formula, symmetry, system, method, remark, result
Hf₆HgPt₂C₄Bi, P2₁/m, -, ML-r2SCAN, -, predicted band gap 0.00 eV
CsRbAu2, Amm2, -, ML-DD-r2SCANH with spin-orbit coupling, -, predicted band gap 0.66 eV
Y2MnGa14Sn7Mo8O48, C2/c, -, ML-HSE06, -, predicted band gap 2.19 eV
Cu(111) (Fm3̄m) contact on Sr₄P₂O(001) (I4/mmm), -, -, ML-r2SCAN+rVV10 with HSE06 band edges, this method failed a lab check, n-SBH 0.38 eV
SrCo(PO₄)(OH), P1̄, temp. 300 K, ML-r2SCAN+U, -, isotopically pure lattice thermal conductivity 2.59 W m-1 K-1
BaO₂(001) (I4/mmm)/CdS(112̄0) (P6₃mc) heterointerface, -, -, ML-r2SCAN+rVV10 with HSE06 band edges, -, barrier height for holes going from BaO₂ to CdS 0.21 eV
LaHf₂P₃, P6₃mc, -, ML-r2SCAN, -, ρ(300 K) 28.6 μΩ·cm
amorphous SiO2/HfO2 with an oxide layer of 50% Ba and 50% Ga, -, -, ML-r2SCAN, a learned potential made the glass; this method failed a lab check; the HfO2 is largely crystalline, gate threshold voltage shift -0.747 V
Fr₂Lu₄Zr₃PtS₁₂O₂, Cm, -, ML-r2SCAN, -, "isotope-pure κph at T = 300 K, averaged over directions (BTE, r2SCAN) 1.28 W m-1 K-1"
CoSr deposited on HfO₂, -, -, ML-r2SCAN, a learned potential made the glass, work per unit area to separate the interface without relaxation 2.34 J/m2
Tb₇Be₇Cu₃Pt₂, P4₂/ncm, -, ML-r2SCAN, -, shear modulus 33.5 GPa
"non-crystalline MgO–SiO₂–Sc₂O₃–Y₂O₃ (46.9 mol% MgO, 41.3 mol% SiO₂, 8.4 mol% Sc₂O₃, 3.4 mol% Y₂O₃)", -, -, an ML model of a learned potential, -, density (d) 3.06 g/cm³
Ca₃Fe₄Sn₁₃, Pm3̄n, "one iron and one calcium atom with their lattice sites swapped, charge: 0", ML-r2SCAN, -, ΔE for site exchange of a nearby atom pair 2.07 eV
"SnO₂(101) (P4₂/mnm)/Ga₂O₃(0001) (R3̄c) heterointerface, fit 2", -, -, ML-r2SCAN+rVV10 with HSE06 band edges, -, barrier height for holes going from SnO₂ to Ga₂O₃ -0.45 eV
Hf₂Zr₄Zn₁₁Ag₄(001) slab, Fmmm, -, ML-RPBE, -, RPBE-calculated hydrogen adsorption energy ΔE_H* -0.47 eV
Sr₂Ni₃Ge₂, P6/mmm, -, ML-r2SCAN, -, shear modulus 34.3 GPa
YTiTaO₆, P312, -, ML-r2SCAN, -, static dielectric constant 37.0
Ge₃HfO₈(211̄) slab, P1̄, -, ML-r2SCAN, -, E_vac − E_VBM 7.76 eV
NiHfTeO₆, P3̄1c, -, ML-HSE06, -, high-frequency dielectric constant ε∞ 3.93
"non-crystalline HfO₂–TiO₂–WO₃ (51 mol% HfO₂, 40 mol% TiO₂, 9 mol% WO₃)", -, -, ML-r2SCAN with HSE06's shift, a learned potential made the glass; this method failed a lab check, predicted Eg (Tauc) 4.10 eV
Cd3Ti on amorphous Al2O3 with 7 O/nm² between them, -, -, ML-r2SCAN, a learned potential made the glass; this method failed a lab check, eWF 4.58 eV
Sr₃Ga₂As₄, C2/c, Va_As center, ML-DD-RSH-CAM, further charges may be stable, donor level (+/0) above Ev 0.71 eV
Au(100) (Fm3̄m) contact on BaSrTi₂O₆(100) (I4mm) [perovskite (110)], -, -, ML-r2SCAN+rVV10 with HSE06 band edges, this method failed a lab check, n-SBH 0.39 eV
Sr₂PdP₃, P2₁/c, -, ML-r2SCAN, -, predicted band gap 0.00 eV